Estimates for ideal, clean interfaces

Compound	Theory	Remark	Work of separation W_sep [J m⁻²]
hexagonal LaGa2 (0001) covered by cubic LaMg (111)	ML-estimated r²SCAN+rVV10	-	2.34
tetragonal LaCuOSe (101) covered by hexagonal Er (0001)	ML-estimated r²SCAN+rVV10	this method failed a lab check: work of separation	2.2
orthorhombic IrSi (011) covered by tetragonal Hf2Si (101)	ML-estimated r²SCAN+rVV10	-	3.79
P63/mmc Ti(0001) on P63/mmc Li3P(0001)	ML-estimated r²SCAN+rVV10	this method failed a lab check: work of separation	1.57
Ce(001) on NbN(110) (rock salt structure)	ML-estimated r²SCAN+rVV10	this method has passed no lab check, and failed one on pairs that react	3.54
cubic ThO2 (111) covered by rhombohedral KErS2 (0001)	ML-estimated r²SCAN+rVV10	-	0.25
tetragonal CdGeAs2 (101) covered by tetragonal GeO2 (110)	ML-estimated r²SCAN+rVV10	-	0.68
cubic TiN (100) covered by tetragonal WSi2 (001)	ML-estimated r²SCAN+rVV10	-	1.73